# Learned estimates of DFT results for possibly hypothetical materials

[ML-r2SCAN+rVV10] Immm Nb3B4(011) deposited on P4_2/nmc ZrO2(100), lattice match 3: interface dipole barrier = 1.14 eV
[ML-r²SCAN] Ge2P2S6 (P2_1/c): predicted minimum vertical gap between the valence and conduction bands = 2.39 eV
[ML-r²SCAN] Na2CrO4 (Pnma): max. phonon frequency = 1013 cm⁻¹
[ML-r2SCAN+rVV10] SbSnBi (P63/mmc): density ρ = 8.23 g/cm³